Read every value below as a machine-learned estimate of what the stated method would give, not as a calculation or measurement. Some random noise has been added.

ML-HSE06 attachment energy (one extra neutral interstitial joining a neutral cluster, positive if bound) for one Na atom in an interstitial position held at a vacant site bordered by three As in substitutional positions in germanium: 1.6 eV.
In this work, the binding energy (neutral pair relative to its separate neutral parts, positive if bound) for the O_i defect in the first coordination shell of an interstitial Zr atom in Si at the ML-HSE06 level is 0.44 eV.
Property: incremental interstitial binding energy; system: the vacancy-centred CV cluster in germanium with Ag at an interstitial site attached (remark: all defects neutral); ML-HSE06 value: about 4.2 eV.
Note on a single Zn interstitial where amorphous Ho2Si2O7 meets Si(001) (remark: an idealized interface; a learned potential made the glass): energy of segregation (dopant at the optimal interface site minus dopant in the semiconductor) with ML-r2SCAN is about -3.3 eV.
In this work, the capture energy (drop in energy on adding one neutral interstitial to the neutral cluster) for a vacancy with four Te on neighbouring lattice sites in germanium with Na at an interstitial site attached at the ML-HSE06 level is 0.3 eV.
The predicted neutral complex binding energy for a defect pair in bixbyite Y2O3 with one Mo atom in an interstitial position next to N occupying one O site, using ML-HSE06, is 4.6 eV.
